Neural-network predictions for materials that may not exist (not calculations).

| crystal | symmetry | theory | static dielectric constant |
|---|---|---|---|
| NbThAcO$_{6}$ | P-31c | ML-PBE0 | 26 |
| Bi$_{15}$Sn$_{2}$In$_{3}$Ba$_{15}$ | C2 | ML-r2SCAN and r2SCAN+rVV10 | 21 |
| Cu2Cr2O5 | Ima2 | ML-r2SCAN+U and HSE06 | 13 |
| MgAs$_{2}$F$_{12}$ | P-1 | ML-r2SCAN and r2SCAN+rVV10 | 4.2 |
| BaCd3Te4 | I-42m | ML-r2SCAN | 13 |
| C$_{8}$H$_{14}$K$_{2}$O$_{12}$ | P2$_{1}$/c | ML-r2SCAN | 4.6 |
| PbCd2HfO6 | R3 | ML-r2SCAN | 21 |
| SrLa5BiS7 | P1 | ML-r2SCAN | 20 |